Ga2AsP (001) covered by OsO2; ML-r2SCAN with HSE06 band edges (remark: this method failed a lab check); electron barrier: 1.10 eV
AlN (000-1) covered by YNi; ML-r2SCAN with HSE06 band edges (remark: this method failed a lab check); electron barrier: 2.18 eV